Values estimated by a neural network for materials that may not exist.

ML-r2SCAN+rVV10 with HSE06 band edges predicts that H at an interstitial site (H_i) in calcium bismuth fluoride (Ca2BiF) (P2_1/c) (in the growth environment that most promotes this defect) (remark: further charges may be stable) has a formation energy at the VBM for charge state -1 of 1.69 eV.
ML-r2SCAN+U shifted to the HSE06 gap predicts that cesium gadolinium copper fluoride (CsGdCu2F8) (Pnma) has a direct optical absorption onset E_onset at 10 μm⁻¹ of 5.62 eV.